Estimated by a model fitted to DFT

compound, symmetry, case, functional, remark, result
ZnO, -, "Si interstitial [0], wurtzite", estimated r2SCAN, -, diffusion barrier 0.98 eV
β-Ga2O3, -, "vanadium interstitial migration, charge state +2", ML-predicted r²SCAN, -, migration barrier 0.94 eV
bulk hexagonal BN, -, Ga at a site normally held by N immediately neighbouring a single N vacancy, estimated HSE06, -, "binding energy, neutral complex from neutral partners 2.59 eV"
bulk 2H-MoS2, -, substitutional Mg on the Mo site immediately neighbouring Mg substituting for Mo, ML-predicted HSE06, shallow levels aren't counted, transition level above valence band (0/-1) 0.37 eV
silicon, -, interstitial Fe next to interstitial Li, ML-estimated HSE06, shallow levels aren't counted, ε(+2/+1) above the valence band maximum 0.31 eV
GeO2, P42/mnm, "diffusing Cd interstitials in the 0 charge state, rutile", estimated r2SCAN, -, diffusion barrier 0.46 eV
zinc-blende ZnS, -, N interstitial with charge -3, ML-estimated r2SCAN, -, migration barrier 1.64 eV
bixbyite Sc2O3, -, N on O's site next to interstitial Ni, estimated HSE06, -, binding energy for N_O(0) + Ni_i(+2) → N_O–Ni_i(+2) 0.81 eV
antiferrodistortive SrTiO3, -, Nb_Sr-Co_i pair, ML-predicted HSE06, -, Fermi-level-dependent binding energy at mid-gap 0.08 eV
bulk 2H-WS2, -, La substituting for W beside Ga in place of one W atom, ML-HSE06, shallow levels aren't counted, ε(0/-1) − E_V 0.34 eV
Ge-I, -, In at a Ge site paired with interstitial Cu, estimated HSE06, -, energy gain upon In_Ge(-1) + Cu_i(+1) → In_Ge–Cu_i(0) 0.37 eV
diamond (C), -, extra Cl atom between lattice sites directly beside substitutional Be on the C site, ML-predicted HSE06, shallow levels aren't counted, 0/-1 ionization level above the VBM 2.09 eV
wurtzite AlN, -, one Zn atom in place of a host Al atom as a nearest neighbour of substitutional Zr on the Al site, ML-HSE06, shallow levels aren't counted, ε(0/-1) referenced to the valence band edge 5.08 eV
YF3, Pnma, "+3 state of interstitial Ta atoms, orthorhombic", ML-HSE06, -, migration energy 2.01 eV
anatase TiO2, -, complex of Zr substituting for Ti and one P atom in place of a host O atom at nearest-neighbour separation, surrogate HSE06, -, binding energy for all-neutral constituents -0.13 eV
monoclinic ZrO2, -, Mn on Zr's site next to interstitial Cu, estimated HSE06, shallow levels aren't counted, transition level above valence band (-2/-3) 5.2 eV